Surrogate-model predictions

Task: estimate the ML-r²SCAN+rVV10 result for MoO₂(100) (P2₁/c) on a CoGe(100) (C2/m) substrate.
Answer: separation work 1.7 J m⁻²